ML estimates for possibly hypothetical materials (not simulated directly)

Calculations on a crystalline Bi3Sc/a-ZrO2 gate stack with ML-DFT-r2SCAN (remark: a learned potential made the glass; this method failed a lab check) yield an effective work function of 3.8 eV.
With ML-r2SCAN+rVV10, we obtain for a Cr2AlC (0001) [P6_3/mmc]/NiSi (011) [Pnma] junction (remark: this method failed a lab check) a work of separation of 4.3 J/m².
Calculations on SrMgSiO4 (#8) with ML-r2SCANh yield a predicted band gap of 5.7 eV.
Calculations on KCuIrS3 (Cmcm) with ML-DFT-r2SCAN yield a shear modulus of 28 GPa.
Calculations on substitutional N on the Te site (NTe) in CsNaTe (#129) with ML-r2SCAN+rVV10 with HSE06 band edges (remark: further charges may be stable) yield a transition level above valence band (0/-1) of 2.5 eV.
Calculations on Sr6N3Br2Cl (#164) with ML-DFT-r2SCAN yield a mean electron mass of 0.5 electron masses.
With ML-r2SCAN+rVV10, we obtain for amorphous Si64B36 at 2.253 g/cm³ (remark: a learned potential made the glass) a formation energy of 0.3 eV/atom.
With ML-r2SCAN+rVV10, we obtain for the (010) face of AgRb2(OH)3 (#8) an ionization potential of 3.7 eV.
Calculations on Al2TeSCl2 (Cm) with ML-r2SCAN+rVV10 yield a mean electron mass of 0.5 electron masses.
With ML-DFT-r2SCAN, we obtain for Be26InCu4Ir28Se2 (#58) an energy of formation of -0.5 eV per atom.
With ML-r2SCAN+U, we obtain for the (011) surface of Li3UF6 (Cmcm) (from the bulk band edges) an ionization potential of 3.5 eV.
With ML-r2SCAN with HSE06's shift, we obtain for amorphous Ta59Ni26Ga8Zr7 oxide (remark: a learned potential made the glass; this method failed a lab check) a predicted Tauc gap of 4.6 eV.
Calculations on substitutional Se on the As site (SeAs) in InGa2As3 (#9) with ML-r2SCAN+rVV10 with HSE06 band edges (remark: further charges may be stable) yield a transition level above valence band (0/-1) of 1.3 eV.
Calculations on the Yb3Ge5/AlP (110) contact with ML-r2SCAN with HSE06 band edges (remark: this method failed a lab check) yield an electron barrier of 0.6 eV.
Calculations on Ni(111) on Nb2O5(110) (B-type pentoxide structure) with ML-r2SCAN+rVV10 (remark: this method failed a lab check) yield a work of separation of 1.3 J/m².
With ML-DFT-r2SCAN, we obtain for Y2ScAu6 (#12) (remark: without LO-TO splitting) a top optical phonon of 191 cm⁻¹.